Approximate values from a learned model:

## AlTl2InTe2Se8 (space group P1)
ML-r²SCAN+rVV10 results
energy difference between the first and second conduction bands: 0.32 eV

## C10H15BrO (space group P2)
ML-r²SCAN+rVV10 results
Pugh's ratio B/G: 2.10

## Rb2CaPbGa2 (space group Ibam)
ML-r²SCAN+rVV10 results
ΔEf with SOC: -0.29 eV atom⁻¹

## La4Y9MgCu5Pt (space group Amm2)
ML-r2SCAN results
crystal binding energy relative to isolated atoms: 4.22 eV atom⁻¹